compound  space group  theory  estimated lowest direct bandgap [eV]
CaAs2S4  R-3m, no. 166  ML-HSE06+D3  1.50
Ni2BHf2N5  Cm  ML-r2SCAN  0.64
SnAu2O5  P63mc, no. 186  ML-r²SCAN+rVV10  1.43
GdScBr6  C2, no. 5  ML-r²SCAN+U+rVV10  3.41